Task: estimate the ML model of a dielectric-dependent hybrid + SOC result for the La0.5Y0.5InO3–Ba0.5Sr0.5Sn0.25Ti0.75O3 heterointerface (substrate: Sr0.5Ca0.5ZrO3(001)) (remark: this method failed a lab check).
Answer: electron barrier from the first layer into the second -1.30 eV